Approximate values from a learned model for known or invented materials.

rhombohedral YHClBr [R3m, #160]
functional: ML-r²SCAN+rVV10
electron effective mass: 1.7 m_e

film of a-Nb2Zr2S9 on 4H-SiC
functional: ML-r²SCAN with hybrid band edges
remark: a learned potential made the glass; this method failed a lab check
electron barrier: 0.1 eV

C11H13BrN2O2S2 [P-1]
functional: ML-r²SCAN+rVV10
shear modulus: 5 GPa

aluminum arsenide/In0.5Al0.125Ga0.375As on a (001) GaAs substrate
functional: ML-HSE06 with spin–orbit coupling
remark: this method failed a lab check
electron barrier from the first layer into the second: -0.4 eV

amorphous As0.47Se0.25S0.28
functional: ML-r²SCAN+rVV10
remark: a learned potential made the glass
density: 3.8 g/cm³

cubic CuInAl4S8 [F-43m, #216]
functional: ML-r²SCAN+rVV10
electron effective mass: 0.3 m_e

Ra2ThS4 [Pbam]
functional: ML-r²SCAN+rVV10
estimated band gap: 2.8 eV

K4LuBiTe3S22 [P-1], Bi on Lu's site, in the growth that favours it most
functional: ML-r²SCAN+rVV10 with HSE06 band edges
remark: further charges may be stable
formation energy with Fermi level in mid gap: -0.1 eV